- Ga0.8125In0.1875Sb/Al0.375In0.625P heterojunction, pseudomorphic on GaSb(001): ML-HSE06 + spin-orbit coupling (remark: this method failed a lab check) hole barrier from the first layer into the second 0.9 eV
- amorphous lanthanum aluminum germanium oxide (Al/(La+Al+Ge) = 0.25, Ge/(La+Al+Ge) = 0.05): ML-r2SCAN+rVV10 (remark: a learned potential made the glass) Young's modulus 85 GPa
- K2 Li1 Np1 S4(110) surface [P2/m, No. 10], from the bulk band edges: ML-HSE06 hybrid DFT ionization energy 5.0 eV
- Ca2 H3 I1 [P-3m1, No. 164]: ML-r2SCAN+rVV10 estimated band gap 1.9 eV
- In0.5Al0.125Ga0.375As/zinc telluride heterojunction, pseudomorphic on InP(001): ML-HSE06 + spin-orbit coupling (remark: this method failed a lab check) electron barrier from the first layer into the second 1.3 eV
- Cu1 O5 Ta1 Ti1(101) surface [C2/m, No. 12]: ML-r2SCAN meta-GGA ionization energy 5.5 eV
- Sc2Pd9Cu [P4/mmm]: ML-r2SCAN meta-GGA formation energy -0.6 eV per atom
- scandium arsenide/InAlP2 (110) stack: ML-r2SCAN meta-GGA interface energy 0.5 J/m²
- amorphous Y37Ge63: ML-r2SCAN with HSE06's shift (remark: a learned potential made the glass; this method failed a lab check) estimated Tauc gap 1.9 eV
- ordered Rb0.625K0.375H [R-3m, No. 166]: ML-r2SCAN+rVV10 hole mass 1.2 m_e
- CuZn (110) coating on dinickel silicide (210): ML-r2SCAN+rVV10 (remark: this method failed a lab check) work of separation 3.2 J/m²
- sodium (110) coating on yttrium disilicate (110): ML-r2SCAN+rVV10 with HSE06 band edges electron barrier 1.3 eV
- aluminum nitride (10-10) (P63mc)/Sb2TeSe2 (0001) (R3m) heterojunction: ML-r2SCAN+rVV10 with HSE06 band edges valence offset (film less substrate) -1.4 eV
- In2 P4 Si1 Zn1(100) surface [I-4, No. 82]: ML-r2SCAN meta-GGA adsorption energy of H by r2SCAN -0.4 eV
- amorphous Co-B-Nb (37 at.% B and 4 at.% Nb, balance Co): ML-r2SCAN meta-GGA (remark: a learned potential made the glass; the modulus is about 15% above a fully relaxed glass's) Young's modulus 223 GPa
- Fe1 Sc3 Te2 Ti3 [Amm2, No. 38]: ML-r2SCAN meta-GGA formation energy -0.6 eV per atom
- cadmium sulfide (111)A (F-43m)/boron (10-11) (R-3m) interface: ML-r2SCAN+rVV10 (remark: this method failed a lab check) work of separation 2.2 J/m²
- Ga1 Hf1 Ti4 [P6/mmm, No. 191]: ML-r2SCAN meta-GGA estimated band gap 0.0 eV
- B4 Li4 Ni1 Pt4 Rh7(10-11) surface [R3m, No. 160]: ML-r2SCAN meta-GGA surface energy 1.9 J/m²
- ScAg4/InAlP2 (110) stack: ML-r2SCAN meta-GGA interface energy 0.2 J/m²
- amorphous tellurium aluminum oxide (Al/(Te+Al) = 0.4): ML-r2SCAN+rVV10 (remark: a learned potential made the glass) Young's modulus 59 GPa
- HfAu4Al [F-43m]: ML-r2SCAN meta-GGA shear modulus 31 GPa
- changchengite (BiIrS), S vacancy (VS): ML-DD-RSH-CAM (remark: further charges may be stable) transition level above valence band (+1/0) 0.3 eV
- AgZr on amorphous HfO2: ML-r2SCAN meta-GGA (remark: a learned potential made the glass; this method failed a lab check) effective work function 3.6 eV
- RbAgZrS3 [P21/m], at 300 K: ML-r2SCAN+rVV10 isotopically pure lattice thermal conductivity 1.3 W/(m K)
- amorphous silicon zirconium tungsten oxide (Zr/(Si+Zr+W) = 0.24, W/(Si+Zr+W) = 0.16): ML-r2SCAN+rVV10 (remark: a learned potential made the glass) density 3.6 g/cm³
- ScRu/CdZnTe2 (110) stack: ML-r2SCAN meta-GGA interface energy -0.3 J/m²
- Gd3 Nb4 O3 [C2/m, No. 12]: ML-r2SCAN meta-GGA shear modulus 62 GPa
- InAs0.875Sb0.125/Zn0.1875Cd0.8125Se on Zn0.625Cd0.375Se(001): ML-HSE06 + spin-orbit coupling (remark: this method failed a lab check) electron barrier from the first layer into the second 0.2 eV
- SrAu2O4 (110) (I41/a) covered by HoTl (100) (Pm-3m): ML-r2SCAN+rVV10 with HSE06 band edges (remark: this method failed a lab check; 4f levels left out) electron barrier 1.0 eV
- Co2 Ni5 Pd6 Rh5 Sn16 Ti16(010) surface [Amm2, No. 38]: ML-DFT (PBEsol) surface energy 1.6 J/m²
- ordered HfSn0.125Ge0.875Ru [P-62m, No. 189]: ML-r2SCAN meta-GGA plasma frequency 2.8 eV